Values estimated by a neural network for known or invented materials (not first-principles results):

## CrB<sub>2</sub> [P6/mmm]
ML-DFT (r2SCAN) results
ρλ figure of merit along the worst transport axis: 16.3 ×10⁻¹⁶ Ω m²

## Tb3Ga8 [C2/m]
ML-DFT (r2SCAN) results
ρλ figure of merit along the worst transport axis: 38.8 ×10⁻¹⁶ Ω m²